Surrogate-model predictions for known or invented materials (not simulated directly)

We ran ML-r²SCAN on tetragonal Nb56Al3FePt4 intermetallic (P4mm) and found that its bare plasma frequency ωpl is 4.06 eV.
When tetragonal beryllium zinc phosphide Be3Zn3P4 (P42/nmc) is calculated with ML-r²SCAN, the Tr(κL)/3 of the isotopically pure material at 300 K (BTE, r2SCAN functional) is 3.3 W m⁻¹ K⁻¹.
When monoclinic Si2GeN4 (P21) is calculated with ML-r²SCAN, the predicted Eg is 4.46 eV.
We ran ML-r²SCAN on the (001) facet of monoclinic La2Ga3Sb3Ir (C2) and found that its workfunction is 4.31 eV.
We ran ML-RPBE on the (111) surface of Sr2Co2Se7 (Fd-3m) and found that its OH adsorption energy using the revised PBE functional of Hammer, Hansen and Nørskov is 0.19 eV.
We ran ML-r²SCAN on Na4InScO6 (Pm) and found that its electron effective mass m* is 0.78 mₑ.
We ran ML-r²SCAN on the (110) facet of cubic titanium iron oxide Ti4Fe2O (Fd-3m) and found that its specific surface energy is 2.29 J m-2.
We ran ML-r2SCAN+rVV10 on the (100) facet of cubic Zr(CO3)2 (zirconium(IV) carbonate) (Pa-3) and found that its ionisation energy is 8.25 eV.
When orthorhombic Hf3Np3O14F4 (Ama2) is calculated with ML-r²SCAN, the formation enthalpy is -3.30 eV per atom.
When tetragonal Mo3P2Te2 (P-4m2) is calculated with ML-r²SCAN, the predicted Eg is 0.00 eV.
We ran ML-r²SCAN on orthorhombic zirconium niobium tungsten nitride ZrNbWN5 (Pbca) (at 300 K) and found that its phonon thermal conductivity of the isotopically pure crystal is 6.1 W m⁻¹ K⁻¹.
When an Y3Si5/AlSb(110) Schottky contact is calculated with ML-r2SCAN with HSE06 band edges (remark: this method failed a lab check), the ΦBn is 0.83 eV.
We ran ML-r²SCAN on a-Si27Sr9.5O63.5 (remark: a learned potential made the glass) and found that its formation energy per atom (ΔEf) is -3.03 eV per atom.
When a Pt2Ga3/GaN(10-10) Schottky contact is calculated with ML-r2SCAN with HSE06 band edges (remark: this method failed a lab check), the ΦBn is 1.17 eV.
When a dilute Rh solute in Sb (R-3m) is calculated with ML-r2SCAN+rVV10, the solution enthalpy referenced to the pure solute element is 0.23 eV.
We ran ML-r²SCAN on the (20-1) facet of monoclinic hafnium zirconium antimonide HfZr4Sb (C2/c) and found that its workfunction is 3.69 eV.
When hexagonal lanthanum gold antimonide LaAuSb (P63/mmc) is calculated with ML-r²SCAN, the bare plasma frequency ωpl is 0.72 eV.
When an InP0.0625As0.9375/In0.1875Al0.8125As0.5Sb0.5 heterostructure, coherently strained to (001)-oriented GaSb is calculated with ML-HSE06 with spin–orbit coupling (remark: this method failed a lab check), the valence band offset (InAs0.9375P0.0625 relative to In0.1875Al0.8125As0.5Sb0.5) is -0.07 eV.
We ran ML-r²SCAN on Co3W on ZrO2 (remark: a learned potential made the glass) and found that its unrelaxed work of adhesion is 2.37 J m-2.
We ran ML-r²SCAN on the (131) facet of orthorhombic potassium lanthanum fluoride K2LaF5 (Cmcm) and found that its ionisation energy is 7.34 eV.
When the (001) surface of ScPSe (P4/nmm) is calculated with ML-r2SCAN+D4, the workfunction is 5.50 eV.
When Zn(0001) on La2SiO5(−101) (X1 oxyorthosilicate structure) is calculated with ML-r2SCAN+rVV10 with HSE06 band edges, the ΦBn is 2.67 eV.
We ran ML-r2SCAN+rVV10 on amorphous Ta71Hf19Al10 oxide (remark: a learned potential made the glass) and found that its mass density is 7.57 g/cm^3.
When L21 Co2FeAl(110)/orthorhombic Sb2S3(100) is calculated with ML-r2SCAN+rVV10 with HSE06 band edges (remark: this method failed a lab check), the ΦBn is 0.82 eV.
When Fm-3m ZrN(100) on Pm-3m BaSnO3(110) is calculated with ML-r2SCAN+rVV10 with HSE06 band edges (remark: this method failed a lab check), the ΦBn is -0.61 eV.
We ran ML-r2SCAN+rVV10 on the (01-18) surface of Ti4BN3 (R-3m) and found that its specific surface energy is 1.80 J m-2.
When orthorhombic Al2VInCo2 intermetallic (Pmm2) is calculated with ML-r²SCAN, the bulk modulus B is 119 GPa.
We ran ML-r2SCAN+rVV10 on hexagonal BN(0001) covered by orthorhombic BaH2(100) (remark: this method failed a lab check) and found that its ideal work of separation is 0.32 J m-2.
When amorphous La67Ga33 oxide is calculated with ML-r²SCAN (remark: a learned potential made the glass), the static relative permittivity is 21.4.
We ran ML-r2SCAN, quasi-harmonic to first order on Bi6ZnP2O14F2 (C2/c) and found that its mean linear thermal expansion coefficient at 300 K from r2SCAN is 11.5 10⁻⁶/K.
We ran ML-r²SCAN on monoclinic Y2Pt2Ag intermetallic (C2/c) and found that its formation enthalpy is -1.00 eV per atom.
When hexagonal titanium tin nitride Ti6Sn2N (P-62m) is calculated with ML-PBEsol, the predicted Eg is 0.00 eV.